A fitted model's guesses for real and hypothetical materials (not first-principles results)

Calculations on Y3Mg2 in P42/mnm with ML-r2SCAN yield an average linear thermal expansivity at room temperature of 12.6 ppm/K.